Estimates for ideal, clean interfaces

Crystal, Method, Remark, Result
In (101) in contact with HfGeO₄ (112), estimated r2SCAN+rVV10, this method failed a lab check: a work of adhesion's change between two substrates, separation work 1.22 J m-2
Sr (111) in contact with Zr-terminated ZrB₂ (0001), estimated r2SCAN+rVV10, "this method has passed no lab check, and failed one on pairs that react", separation work 1.73 J m-2
Pm-3m YbPd(110) on Fm-3m Co(111), estimated r2SCAN+rVV10, -, ideal work of separation (W_sep) 2.55 J m-2
Pt₂Si₃ (0001) on top of FeF₂ (001), estimated r2SCAN+rVV10, this method failed a lab check: work of separation, ideal work of separation (W_sep) 1.45 J m-2
YMg (100) on top of Co₂Si (001), estimated r2SCAN+rVV10, -, ideal work of separation (W_sep) 3.82 J m-2
Cu₂SiSe₃ (010) on top of BaSiN₂ (010), estimated r2SCAN+rVV10, -, ideal work of separation (W_sep) 0.57 J m-2
Pd₁₃Te₃ (100) on top of NbP (001), estimated r2SCAN+rVV10, -, ideal work of separation (W_sep) 4.48 J m-2
GaP (110) on top of GeSe (001), estimated r2SCAN+rVV10, -, ideal work of separation (W_sep) 0.49 J m-2
Fm-3m PaN(111) on R3m MoS2(0001), estimated r2SCAN+rVV10, this method failed a lab check: work of separation, ideal work of separation (W_sep) 1.9 J m-2
Cs (100) on top of Co₂MnSn (110), estimated r2SCAN+rVV10, -, ideal work of separation (W_sep) 0.94 J m-2
IrGe₄ (0001) on top of Zn (101̄0), estimated r2SCAN+rVV10, -, ideal work of separation (W_sep) 1.89 J m-2
VIr₃ (100) on top of NaHoS₂ (101̄4), estimated r2SCAN+rVV10, this method failed a lab check: work of separation, ideal work of separation (W_sep) 2.2 J m-2
LaRh (001) on top of TiB (001), estimated r2SCAN+rVV10, -, ideal work of separation (W_sep) 3.09 J m-2
Na (110) in contact with RuB₂ (210), estimated r2SCAN+rVV10, "this method has passed no lab check, and failed one on pairs that react", separation work 1.76 J m-2
P-6m2 TaN(10-10) on Fmmm Rb2P3(111), estimated r2SCAN+rVV10, this method failed a lab check: work of separation, ideal work of separation (W_sep) 0.74 J m-2
Rb₂Se (111) on top of Ca₃Ti₂O₇ (110), estimated r2SCAN+rVV10, -, ideal work of separation (W_sep) 0.66 J m-2